## F6GaK2Na (Fm-3m)
ML-r2SCAN + SOC results
valence-band spin-splitting strength αv: 0.0000 eV Å